crystal; symmetry; case; method; remark; result
YNb3O6; P-62m; -; ML-r²SCAN and HSE06; -; electronic permittivity 7.96
PtSc2Te; Cmcm; -; ML-r²SCAN+rVV10; -; formation energy -1.28 eV/atom
SrCdIn; C2/m; -; ML-r²SCAN; -; predicted band gap 0.00 eV
Ga3Nb3Ti2; P6_3/mcm; -; ML-r²SCAN; -; formation energy -0.45 eV/atom
amorphous Si–La–Ti–O–N (25.3 at.% Si, 8 at.% La, 2.9 at.% Ti, 54.9 at.% O and 8.9 at.% N); -; -; ML-r²SCAN; a learned potential made the glass; formation energy -2.83 eV/atom
Sr8Se7S; P-1; -; ML-r²SCAN and r²SCAN+rVV10; -; electronic permittivity 4.66
a-Sc0.7W0.3O1.65 in contact with 4H-SiC; -; -; ML-r²SCAN with hybrid band edges; "a learned potential made the glass; this method failed a lab check"; electron barrier 0.13 eV
AuLa5Te4(001) slab; I4/m; -; ML-RPBE; -; adsorption energy of CH3 by RPBE 0.68 eV
Be6H6MgPtRu; R-3; neutral beryllium vacancy, in the beryllium-rich limit; ML-r²SCAN+rVV10; -; formation energy 0.60 eV
Ga3MgTe4; P-3m1; -; ML-r²SCAN and r²SCAN+rVV10; -; electronic permittivity 8.1
monolayer MoS2 on WSi2(110); -; -; ML-r²SCAN+rVV10 with HSE06 band edges; this method failed a lab check; electron barrier 0.50 eV
LaYO3(110) [Pnma]/V2O5(001) [P2_1/m]; -; -; ML-r²SCAN+rVV10 with HSE06 band edges; -; valence offset (film less substrate) 1.59 eV
InAs0.875Sb0.125/CdS0.5625Se0.4375 on ZnTe(001); -; -; ML-HSE06 + spin-orbit coupling; this method failed a lab check; hole barrier from the first layer into the second 1.15 eV
Fe on ZnO(10-10); -; -; ML-r²SCAN; -; interface energy 3.55 J/m²
GaLa2Ni2; Immm; -; ML-r²SCAN; -; bulk modulus 76 GPa
S2Sc5(110) slab; C2/c; -; ML-r²SCAN; -; work function 3.07 eV
AlN(0001)/PdSi interface; -; -; ML-r²SCAN; -; interface energy 1.74 J/m²
La2O4Ra; Fd-3m; -; ML-r²SCAN, quasi-harmonic to first order; -; mean linear thermal expansion at 300 K by r2SCAN 6.5 10⁻⁶/K
omega-Hf; -; dilute Cr solute; ML-r²SCAN; -; heat of solution from its element 0.85 eV
Fr3K3BaBe2F12; P-1; -; ML-HSE; -; electronic permittivity 2.12
Ga3O3Sc; Cmc2_1; -; ML-r²SCAN; -; predicted band gap 0.00 eV
W(110)/RuB2(210); -; -; ML-r²SCAN+rVV10; this method failed a lab check; work of separation 4.68 J/m²
monolayer HfS2 on Sb(0001); -; -; ML-r²SCAN+rVV10; -; unrelaxed work of separation 0.25 J/m²
amorphous Y48Si42Ta10 oxynitride with 30% N; -; -; ML-r²SCAN; a learned potential made the glass; formation energy -2.75 eV/atom
InAs/Si1−xGex (x = 0.875) heterojunction grown on Si(110); -; -; ML-HSE06 + spin-orbit coupling; this method failed a lab check; electron barrier from the first layer into the second 0.57 eV
Au3Lu electrode on a-SiO2; -; -; ML-r²SCAN; a learned potential made the glass; unrelaxed work of separation 0.76 J/m²
MgAl3P7O23; C222; temperature: 300; ML-r²SCAN; -; mean lattice thermal conductivity with one isotope of each element at 300 K by the Boltzmann equation in r2SCAN 1.88 W/(m K)
PbTiO3(100) [P4mm]/SrMg2N2(0001) [P-3m1]; -; -; ML-r²SCAN+rVV10 with HSE06 band edges; -; valence offset (film less substrate) -1.04 eV
Pd8In2Al; P4/mmm; (112) surface; ML-r²SCAN; -; work function 4.69 eV
Cs3PbSb3(001) slab; Cm; -; ML-r²SCAN+rVV10; -; surface energy 0.22 J/m2
BaxPb1−xZrO3 (x = 0.5)/SrZrO3 heterojunction grown on K0.5Na0.5Ta0.25Nb0.75O3(001); -; -; an ML model of a dielectric-dependent hybrid + spin-orbit coupling; this method failed a lab check; electron barrier from the first layer into the second 0.86 eV
SeSn(100) slab; Pnma; -; ML-r²SCAN+rVV10; -; surface energy 0.31 J/m2